Source of all values: a machine-learned model estimating the named method's output, not calculations or measurements. Some random noise has been added.

The binding energy (neutral pair from neutral constituents, isolated defects minus complex) obtained with ML-predicted HSE06 hybrid DFT for Bi on Si's site next to Cu on Ge's site in zinc-blende SiGe (F-43m, an ordered alloy) is 2.0 eV.
The ML-predicted r2SCAN meta-GGA segregation energy per atom (most stable interface position minus a position inside the semiconductor) for Yb (fcc) on Si(111) with an interstitial Pt atom at the interface (remark: an idealized interface) is about -3.30 eV.
In the case of a layer of Au(111) on a substrate of MoN-terminated MoN(11-20) (δ-MoN type) with Cl at 1/3 monolayer coverage sandwiched between them (remark: not checked against measurements), the relaxed work of separation (cost per unit area of detaching the film, with the impurity on the more favourable face) from ML-predicted r2SCAN meta-GGA is 0.0 J/m^2.
In this work, the interfacial work of separation for B-terminated VB2(0001) (aluminium diboride type) covered first with O at a dose of 1.2e15 cm^-2 and then with Pb(111) (remark: this method has passed no lab check, and failed one on pairs that react) at the ML-predicted r²SCAN+rVV10 level is 1.5 J/m^2.
With exchange and correlation described by ML-predicted HSE06 hybrid DFT, the pair binding energy (neutral pair from neutral constituents, isolated defects minus complex) for a Na interstitial paired with a substitutional C impurity at the Zn site in ZnTe (zinc telluride) (F-43m) is 0.68 eV.
In the case of Tl(0001) on W2C(111) (ζ-Fe2N type) with H at a coverage of 0.86 ML where the two meet (remark: not checked against measurements), the relaxed separation work (lower of the values for leaving the impurity on the film or on the substrate) from ML-predicted r2SCAN meta-GGA is about 0.8 J/m^2.
In ML-predicted HSE06 hybrid DFT, the full dissociation energy (cost of separating the cluster into a vacancy and individual dopants, all neutral) associated with a vacancy decorated with one S and one P on adjacent substitutional sites in diamond-cubic Ge (Fd-3m) is 3.5 eV.
We report the ML-predicted r2SCAN meta-GGA segregation energy (dopant energy at the best interface site minus that inside the semiconductor) for the Ir2Si/SiGe(100) interface with one Mo atom in an interstitial position (remark: an idealized interface) as -1.8 eV.
When the a-Ta0.7Ga0.3O2.2/Si(100) heterointerface hosting the Bi-on-Si substitution (remark: an idealized interface; a learned potential made the glass) is treated with ML-predicted r2SCAN meta-GGA, the segregation energy (dopant energy at the best interface site minus that inside the semiconductor) is -0.82 eV.
At the ML-predicted r2SCAN meta-GGA level, the interfacial segregation energy for the Pd/Si(100) interface with one B atom in an interstitial position (remark: an idealized interface) is -2.52 eV.
Checked the ML-predicted r2SCAN meta-GGA interface segregation energy for S at an interstitial site at an interface site in the Nb6C5/Si(111) stack (remark: an idealized interface) and got -3.5 eV.
